Machine-learning estimates, not calculations

estimated hybrid DFT (HSE06) run on zinc-blende SiGe (F-43m), Sn on Si's site next to interstitial N, an ordered alloy finished: E_bind ((Sn_Si–N_i)× from Sn_Si× + N_i×, positive means attraction) = 0.12 eV
estimated hybrid DFT (HSE06) run on ordered Hf0.5Zr0.5O2 (Pc), Zn_Zr-B_Zr, atomically ordered alloy finished: E_bind ((B_Zr–Zn_Zr)× from B_Zr× + Zn_Zr×, positive means attraction) = 1.27 eV
ML-hybrid DFT (HSE06) run on cubic Y2O3, Li_i-V_Y finished: E_bind ((V_Y–Li_i)′′ from V_Y′′′ + Li_i•, positive means attraction) = 2.41 eV
ML-predicted hybrid DFT (HSE06) run on h-BN (P63/mmc), O_N-Ga_B finished: E_bind ((Ga_B–O_N)′ from Ga_B′ + O_N×, positive means attraction) = 3.86 eV
ML-estimated hybrid DFT (HSE06) run on C (Fd-3m), Bi on C's site next to Ge on C's site finished: E_bind ((Bi_C–Ge_C)• from Bi_C• + Ge_C×, positive means attraction) = -2.04 eV
surrogate hybrid DFT (HSE06) run on anatase TiO2, Sn_Ti-Re_Ti finished: E_bind (neutral pair from neutral constituents, positive means attraction) = -0.03 eV
estimated hybrid DFT (HSE06) run on wurtzite GaN (P63mc), Ti_Ga-Cd_Ga finished: E_bind (neutral pair from neutral constituents, positive means attraction) = 3.05 eV
surrogate hybrid DFT (HSE06) run on rhombohedral LaAlO3 (R-3c), B on Al's site next to Zr on La's site finished: E_bind ((B_Al–Zr_La)•• from B_Al• + Zr_La•, positive means attraction) = 0.13 eV